formula  space group  theory  mean atomic volume [A^3/atom]
MnNb2Ir intermetallic  F-43m  ML-r²SCAN  16